formula; space group; system; functional; remark; result
potassium sodium indium sulfide K4NaInS4; I222; (001)-oriented surface; ML-DFT (r2SCAN); -; surface energy 0.29 J/m²
monolayer phosphorene on VS2; -; -; ML-r²SCAN+rVV10; -; unrelaxed work of separation 0.33 J/m²
Nb2B3 (010) (Cmcm)/CuPN2 (100) (I-42d) contact; -; -; ML-r²SCAN+rVV10 with HSE06 band edges; this method failed a lab check; electron barrier 2.12 eV
GaSb (110) (F-43m) covered by TiO2 (101) (I4_1/amd); -; -; ML-r²SCAN+rVV10 with HSE06 band edges; -; valence offset (film less substrate) -3.39 eV
HfO2 (110) (Fm-3m) covered by SmRh (110) (Pm-3m); -; -; ML-r²SCAN+rVV10; this method failed a lab check; work of separation 2.08 J/m²
amorphous Ti58Si25Er13Sc4 oxynitride with 40% N; -; -; ML-DFT (r2SCAN); a learned potential made the glass; estimated gap with tail states 2.13 eV
Zr5Te6 (11-20) (P-3m1)/ZnTe (110) (F-43m) contact; -; -; ML-r²SCAN+rVV10 with HSE06 band edges; this method failed a lab check; electron barrier 0.88 eV
Si17H15BrO3S; P-1; -; ML-r²SCAN+rVV10; -; hole mass 3.15 m_e
Cs3Sn2Br9; P-3m1; (0001) surface; ML-r²SCAN+rVV10; -; work function 4.89 eV
Pt (100)/monolayer MoSi2N4 contact; -; -; ML-r²SCAN+rVV10 with HSE06 band edges; this method failed a lab check; electron barrier 1.31 eV
FeScGaIrO6; P3m1; -; ML-DFT (r2SCAN); -; bulk modulus 208 GPa
tungsten containing dissolved lanthanum at 650 kelvin; -; -; ML-DFT (r2SCAN); -; free energy of segregation to grain boundaries -2.70 eV